Machine-learning estimates, not calculations

## P42/mnm IrO2(110) with a P6/mmm YSi2(10-10) overlayer
ML-estimated r2SCAN+rVV10 results
separation work: 3.34 J/m²

## Pna21 ZnCl2(010) with an Imm2 Cu2GeTe3(010) overlayer
ML-estimated r2SCAN+rVV10 results
remark: this method failed a lab check: work of separation
separation work: 0.31 J/m²

## P-3m1 Sc2C(01-11) with a Pnma ZrGe(110) overlayer
ML-estimated r2SCAN+rVV10 results
separation work: 2.22 J/m²

## P42/mnm MoO2(100) with a P6/mmm LaCu2(10-11) overlayer
ML-estimated r2SCAN+rVV10 results
separation work: 1.99 J/m²